Estimated by a model fitted to DFT

According to surrogate r2SCAN+rVV10, P-4m2 AlInAs2(100) [zincblende (110)] on Pm-3m BaZrO3(110) has a work of separation per unit area of 1.71 J/m2.

According to surrogate r2SCAN+rVV10, SrH₂ (011) (Pnma) covered by Ta₃B₂ (100) (P4/mbm) (remark: this method failed a lab check: work of separation) has a work of separation per unit area of 2.35 J/m2.

At the surrogate r2SCAN+rVV10 level, the interface between Pb (001) and CoSi₂ (111) (remark: this method has passed no lab check, and failed one on pairs that react) shows an interface separation energy of 1.7 J/m2.

According to surrogate r2SCAN+rVV10, P63/mmc Nb2GaC(0001) on P42/mnm TiO2(101) (remark: this method failed a lab check: work of separation) has a work of separation per unit area of 3.19 J/m2.

At the surrogate r2SCAN+rVV10 level, P63/mmc AlTi4N3(0001) on P63/mmc Tm(0001) shows a work of separation per unit area of 3.29 J/m2.

According to surrogate r2SCAN+rVV10, ZrO₂ (001) (P4₂/nmc) covered by TlInS₂ (0001) (P6₃/mmc) has a work of separation per unit area of 0.27 J/m2.

According to surrogate r2SCAN+rVV10, the interface between Ce (001) and CaO (110) (remark: this method failed a lab check: a work of adhesion's change between two substrates) has an interface separation energy of 1.67 J/m2.

At the surrogate r2SCAN+rVV10 level, Yb (100) (Fm-3m) covered by LaRh₂ (111) (Fd-3m) shows a work of separation per unit area of 2.06 J/m2.